Rough figures, taken from calculations and perturbed at random

Formula & Case & Functional & Remark & Result \\
\hline
monoclinic HfO2 & Si on Hf's site next to a vacancy of O & approximate HSE06 & - & neutral binding energy 1.04 eV \\
4H-SiC & nearest-neighbor pair of a vacant silicon site and nitrogen at a carbon site & approximate HSE06 & N_C–v_Si can rearrange into a lower defect; v_Si(-4) may not be converged; v_Si can rearrange into a lower defect & complex binding energy, N_C(+1) + v_Si(-4) → N_C–v_Si(-3) 3.61 eV \\
Hf0.5Zr0.5O2 in hafnia's polar orthorhombic form, with Hf and Zr in alternate (001) planes & O vacancy beside substitutional Ta on the Hf sublattice & approximate HSE06 & - & binding energy of the neutral pair 0.56 eV \\
monoclinic Ga2O3 & Ti_Ga-Zn_Ga complex & approximate HSE06 & - & equilibrium binding energy at the host's own trapped hole's level -0.45 eV \\